# Properties predicted by machine learning (not simulated directly)

* melt-quenched amorphous Fe15Mo77N8: ML-r2SCAN (remark: a learned potential made the glass) density 9.52 g/cm³
* melt-quenched amorphous Zr0.82Ta0.18O2.09: ML-r2SCAN+rVV10 (remark: a learned potential made the glass) density 6.08 g/cm³
* melt-quenched amorphous Ge16S52Sb10Te22: ML-r2SCAN+rVV10 (remark: a learned potential made the glass) density 3.82 g/cm³
* melt-quenched amorphous Si0.56Hf0.44O2: ML-r2SCAN+rVV10 (remark: a learned potential made the glass) density 5.08 g/cm³
* melt-quenched amorphous Ge35S33Sb27Zn5: ML-r2SCAN+rVV10 (remark: a learned potential made the glass) density 4.63 g/cm³
* amorphous Ta73Si17W10 oxide: ML-r2SCAN+rVV10 (remark: a learned potential made the glass) density 6.37 g/cm³
* melt-quenched amorphous La2O3-BaO-HfO2 (30.7 mol% La2O3 and 24.8 mol% HfO2, balance BaO): ML-r2SCAN+rVV10 (remark: a learned potential made the glass) density 6.37 g/cm³
* amorphous Ta62La23Al15 oxide: ML-r2SCAN+rVV10 (remark: a learned potential made the glass) density 7.02 g/cm³
* melt-quenched amorphous ZnO-Y2O3-Ga2O3-In2O3 (23 mol% Y2O3, 18.5 mol% Ga2O3 and 6.7 mol% In2O3, balance ZnO): ML-r2SCAN+rVV10 (remark: a learned potential made the glass) density 5.47 g/cm³
* amorphous Fe89Si5P3Zr3: ML-r2SCAN (remark: a learned potential made the glass) density 7.38 g/cm³
* melt-quenched amorphous Ta0.91Ge0.09O2.455: ML-r2SCAN+rVV10 (remark: a learned potential made the glass) density 7.19 g/cm³
* amorphous Sb43As30Se27: ML-r2SCAN+rVV10 (remark: a learned potential made the glass) density 5.50 g/cm³
* melt-quenched amorphous La0.84Zr0.16O1.58: ML-r2SCAN+rVV10 (remark: a learned potential made the glass) density 6.12 g/cm³
* melt-quenched amorphous Ga2O3-MgO-TiO2 (37 mol% Ga2O3 and 20.5 mol% TiO2, balance MgO): ML-r2SCAN+rVV10 (remark: a learned potential made the glass) density 4.38 g/cm³
* melt-quenched amorphous SiO2-TiO2-Y2O3 (38.4 mol% TiO2 and 13 mol% Y2O3, balance SiO2): ML-r2SCAN+rVV10 (remark: a learned potential made the glass) density 3.54 g/cm³
* a-Al27Ga33Sb40: ML-r2SCAN+rVV10 (remark: a learned potential made the glass) density 5.28 g/cm³
* amorphous Sc60Ta34Zr6 oxide: ML-r2SCAN+rVV10 (remark: a learned potential made the glass) density 5.82 g/cm³
* melt-quenched amorphous As26Sb40Se34: ML-r2SCAN+rVV10 (remark: a learned potential made the glass) density 5.35 g/cm³
* melt-quenched amorphous Bi20Nb42S38: ML-r2SCAN+rVV10 (remark: a learned potential made the glass) density 6.93 g/cm³
* melt-quenched amorphous HfO2-SiO2-Al2O3 (42.8 mol% SiO2 and 7 mol% Al2O3, balance HfO2): ML-r2SCAN+rVV10 (remark: a learned potential made the glass) density 5.69 g/cm³
* amorphous Hf60W16Al15B9 oxide: ML-r2SCAN+rVV10 (remark: a learned potential made the glass) density 7.41 g/cm³
* melt-quenched amorphous Si0.85Y0.15OxNy (N/(N+O) = 0.5): ML-r2SCAN+rVV10 (remark: a learned potential made the glass) density 3.19 g/cm³
* amorphous Ga56Sn37Ge7 oxide: ML-r2SCAN+rVV10 (remark: a learned potential made the glass) density 5.82 g/cm³
* melt-quenched amorphous La2O3-TiO2-Al2O3-HfO2 (31.7 mol% La2O3, 9.7 mol% HfO2 and 6.2 mol% Al2O3, balance TiO2): ML-r2SCAN+rVV10 (remark: a learned potential made the glass) density 5.50 g/cm³